Read every value below as a machine-learned estimate of what the stated method would give, not as a calculation or measurement. Some random noise has been added.

ML-r2SCAN puts the best-site segregation energy (interface minus semiconductor interior) for one Li atom in an interstitial position at the interface between amorphous Y2O3 and Si(001) (remark: an idealized interface; a learned potential made the glass) at -1.3 eV.
The entry for a single Pd interstitial placed at the TaIr3-on-Si(110) interface (remark: an idealized interface) records the ML-r2SCAN interface segregation energy as -1.4 eV.
Question: For Ru at an interstitial site at an interface site in the ZrC/Si(111) stack (remark: an idealized interface), what is the segregation energy (minimum dopant energy over interface sites minus its energy within the semiconductor) in ML-r2SCAN? Answer: about -2.0 eV.
For a substitutional In atom where TaSi2 (CrSi2 type) meets Ge(110) (remark: an idealized interface), ML-r2SCAN gives the dopant segregation energy (positive if the dopant prefers the semiconductor interior to every interface site) as about -0.5 eV.
ML-r2SCAN predicts the bulk-to-interface transfer energy (dopant energy at the best interface site minus that in the semiconductor) for PtGe2 on Ge(001) with the Co interstitial at the interface (remark: an idealized interface) to be -2.0 eV.
